Estimates for ideal, clean interfaces

When tetragonal NbP(001) covered by trigonal ZrTe2(0001) is calculated with ML-estimated r²SCAN+rVV10, the work of separation W_sep is 1.96 J m-2.